* NiRu6B2 (space group No. 71): ML-r2SCAN meta-GGA magnitude of the spin polarisation of the Fermi-level density of states 1.6 %
* LiCuHg3Ge3O10 (space group No. 59): ML-r2SCAN+U+rVV10 magnitude of the spin polarisation of the Fermi-level density of states 17.0 %